These calculated values have been blurred a little, so none is exact.

Question: For the H_i-Ga_Ti associate in rutile TiO2 (remark: sensitive to the host's soft mode), what is the binding energy (positive if they attract) (between neutral defects) in approximate HSE06 hybrid DFT? Answer: about 3.1 eV.
The binding energy (positive if they attract) (between neutral defects) obtained with approximate HSE06 hybrid DFT for the O_F-Na_Ca associate in cubic CaF2 (remark: the host may rearrange around Na_Ca–O_F(0)) is 2.4 eV.
For a vacancy of Cu next to a vacancy of O in Cu2O (Pn-3m) (remark: the host may rearrange around v_Cu(0)), approximate HSE06 hybrid DFT gives the binding energy (positive if they attract) (between neutral defects) as -0.14 eV.
[approximate HSE06 hybrid DFT] The binding energy (positive if they attract) (between neutral defects) for the Sn_Ga-Al_Ga associate in alpha-GaN is 0.16 eV.
For Mg on Ga's site next to Mg on Ga's site in beta-Ga2O3 (C2/m), approximate HSE06 hybrid DFT gives the binding energy (positive if they attract) (between neutral defects) as 0.66 eV.
Density functional theory with approximate HSE06 hybrid DFT puts the binding energy (positive if they attract) (between neutral defects) for the V_Si-B_Si associate in c-Si at about 0.87 eV.
Property: binding energy (positive if they attract) (between neutral defects); system: the H_i-V_Zr associate in baddeleyite (ZrO2) (remark: the host may rearrange around v_Zr–H_i(0); the host may rearrange around v_Zr(0); v_Zr can rearrange into a lower defect); approximate HSE06 hybrid DFT value: 4.8 eV.
Approximate HSE06 hybrid DFT puts the binding energy (positive if they attract) (between neutral defects) for the Zn_Ga-C_N associate in alpha-GaN at 0.43 eV.
